However they are worded, all statements below give machine-learned estimates of the named method's results, not calculations or measurements. Some random noise has been added.

We report the ML-HSE06 pairwise binding energy for the Ga-on-Cd substitution next to interstitial Ag in CdTe (F-43m) (remark: all defects neutral) as 0.3 eV.
ML-HSE06 pairing energy (isolated neutral defects minus neutral pair, positive if bound) for Nb occupying one Ge site directly beside one Li atom in place of a host Ge atom in quartz-type GeO2: 4.8 eV.
With the ML-HSE06 functional, the binding energy (energy released when two neutral defects form a neutral pair) for a complex of one Ge atom in place of a host Si atom and the Li_i defect at nearest-neighbour separation in β-Si3N4 works out to 0.79 eV.
Estimated binding energy (energy released when two neutral defects form a neutral pair) for the nearest-neighbour configuration of one vanadium atom in an interstitial position and Ba occupying one Sn site in rutile SnO2 (ML-HSE06): 5.56 eV.
Our ML-HSE06 estimate of the neutral-pair binding energy for interstitial Pd and one S atom in an interstitial position side by side in wurtzite AlN is 3.60 eV.
Next is a defect pair in monolayer WS2 with Mn on the W sublattice next to Co on the W sublattice, where ML-HSE06 puts the pair binding energy (energy of the isolated neutral defects minus that of the neutral pair) at 1.3 eV.
As for a complex of a single Br atom replacing Sb and an interstitial Ni atom at nearest-neighbour separation in GaSb, the defect-pair binding energy (all species neutral, positive for attraction) with ML-HSE06 comes out at 0.5 eV.
For a defect pair in AlAs with one Na atom in an interstitial position next to a single Al interstitial, the ML-HSE06 defect-pair binding energy (all species neutral, positive for attraction) is 0.8 eV.
Going by ML-HSE06, the pair dissociation energy (energy needed to split the neutral pair into isolated neutral defects) for a pair of adjacent defects in CeO2 (Fm-3m) comprising the F-on-O substitution and Si on the Ce sublattice should be 1.11 eV.
ML-HSE06 binding energy (cost of moving the two defects far apart, all species neutral) for the nearest-neighbour pair of one La atom in place of a host Hf atom and the V_O defect in hafnon, HfSiO4: about 5.3 eV.
The predicted neutral-pair binding energy for an interstitial F atom and Ba at a site normally held by Zr on neighbouring sites in ZrO2 (P21/c), using ML-HSE06, is 0.42 eV.
ML-HSE06 defect-pair binding energy for the 1NN complex of a vacancy left by a missing C atom with one Te atom in place of a host C atom in 3C-SiC (remark: all defects neutral): about 2.83 eV.
